ML-r²SCAN+rVV10 with HSE06 band edges gives hexagonal AuSn(0001) on top of trigonal SrMg<sub>2</sub>Bi<sub>2</sub>(0001) (remark: this method failed a lab check) an electron barrier of 0.70 eV.